Every entry in this file is a machine-learned estimate of what the listed functional would return, not a calculated or measured result. Some random noise has been added.

Our ML-estimated HSE06 estimate of the binding energy (positive if they attract) (between neutral defects) for Mg_Si-Zr_Ge in zinc-blende Si0.5Ge0.5 (an ordered alloy) is 1.9 eV.
In the case of Au on Ge's site next to interstitial Ru in zinc-blende SiGe (F-43m, an ordered alloy), the pair binding energy (neutral pair from neutral constituents, positive means attraction) from ML-estimated HSE06 is 1.3 eV.
Here the pairing energy for neutral defects (positive means attraction) for W<sub>Si</sub>–Cu<sub>i</sub> in diamond cubic Si (Fd-3m) is given by ML-estimated HSE06 as about 1.7 eV.
With ML-estimated HSE06, the association energy for neutral pair from neutral constituents (positive if bound) for an As–As defect pair (As_Zn–As_Zn) in wurtzite ZnO (P63mc) is about 1.4 eV.
For the Ag_W–As_W complex in tungstenite (tungsten disulfide) (P6_3/mmc), the Eb for neutral defects (> 0 is attractive) at the ML-estimated HSE06 level of theory is about 0.76 eV.
With the ML-estimated HSE06 functional, the attachment energy (one extra neutral interstitial joining a neutral cluster, positive if bound) for the defect in α-germanium made by adding the N interstitial to a dopant-vacancy complex of composition S4V works out to about 1.5 eV.
The ML-estimated HSE06 result for the pair binding strength (energy by which the neutral pair lies below its separate neutral constituents) of the first-neighbour pair formed by substitutional Ge on the Te site and substitutional Sb on the Te site in monolayer MoTe₂ is about 0.6 eV.
Evaluating the interface segregation energy for the Li_i defect placed at the ErAu (relaxed from COD 1510124)-on-SiGe(110) interface (remark: an idealized interface) with ML-estimated r²SCAN gives about -0.6 eV.
When interstitial Co next to interstitial F in zinc-blende SiGe (F-43m, an ordered alloy) is treated with ML-estimated HSE06, the binding energy for neutral pair from neutral constituents (> 0 is attractive) is 0.9 eV.
The ML-estimated r²SCAN work of separation (relaxed separated slabs minus the joined interface, per unit area, with the impurity on its preferred side) for Sn(100) on lithiophosphate-type Li₃PO₄(110) with Mn at a coverage of 1.25 ML between them (remark: not checked against measurements) is 0.1 J m-2.
